Surrogate-model predictions

{"compound": "W(111) (Pm-3n)/rhombohedral InSe(0001) interface", "method": "ML-estimated r2SCAN+rVV10", "remark": "this method failed a lab check: work of separation", "work of separation [J/m²]": 2.26}
{"compound": "RhSi(110) covered by TiN(001)", "method": "ML-estimated r2SCAN+rVV10", "remark": "this method has passed no lab check, and failed one on pairs that react", "work of separation [J/m²]": 1.72}
{"compound": "hexagonal Pt2Ge(10-10)/hexagonal Mg(10-10) interface", "method": "ML-estimated r2SCAN+rVV10", "work of separation [J/m²]": 2.94}
{"compound": "P63/mmc Cd(10-11) on R-3m Bi(01-12)", "method": "ML-estimated r2SCAN+rVV10", "work of separation [J/m²]": 0.86}
{"compound": "cubic AuZn(110)/orthorhombic ZrSi(001) interface", "method": "ML-estimated r2SCAN+rVV10", "work of separation [J/m²]": 2.64}
{"compound": "P6/mmm TiB2(10-11) on Pnma PtSi(011)", "method": "ML-estimated r2SCAN+rVV10", "work of separation [J/m²]": 2.72}
{"compound": "Pm-3m MgAu(111) on Fm-3m SrF2(111)", "method": "ML-estimated r2SCAN+rVV10", "remark": "this method failed a lab check: work of separation", "work of separation [J/m²]": 0.61}
{"compound": "Zr-terminated SrZrO3(010) covered by Zr(0001)", "method": "ML-estimated r2SCAN+rVV10", "remark": "this method failed a lab check: a work of adhesion's change between two substrates", "work of separation [J/m²]": 2.06}
{"compound": "cubic LaRh2(100)/tetragonal SrWO4(001) interface", "method": "ML-estimated r2SCAN+rVV10", "remark": "this method failed a lab check: work of separation", "work of separation [J/m²]": 1.14}
{"compound": "Si-terminated RuSi(111) covered by Cu(111)", "method": "ML-estimated r2SCAN+rVV10", "remark": "this method has passed no lab check, and failed one on pairs that react", "work of separation [J/m²]": 3.16}
{"compound": "tetragonal WSi2(001)/hexagonal MnTe(10-12) interface", "method": "ML-estimated r2SCAN+rVV10", "remark": "this method failed a lab check: work of separation", "work of separation [J/m²]": 1.27}
{"compound": "orthorhombic AlGaN2(100) [wurtzite (11-20)]/cubic HfO2(110) interface", "method": "ML-estimated r2SCAN+rVV10", "work of separation [J/m²]": 2.03}
{"compound": "Fd-3m LaMg2(100) on Fm-3m NaF(100)", "method": "ML-estimated r2SCAN+rVV10", "remark": "this method failed a lab check: work of separation", "work of separation [J/m²]": 0.58}
{"compound": "hexagonal Nb2AlC(10-10)/orthorhombic Pd2B(010) interface", "method": "ML-estimated r2SCAN+rVV10", "work of separation [J/m²]": 3.21}
{"compound": "tetragonal Ti5Si4(001)/cubic MgO(100) interface", "method": "ML-estimated r2SCAN+rVV10", "remark": "this method failed a lab check: work of separation", "work of separation [J/m²]": 1.18}
{"compound": "tetragonal Ir3Si(110)/cubic Co2MnSi(110) interface", "method": "ML-estimated r2SCAN+rVV10", "work of separation [J/m²]": 4.7}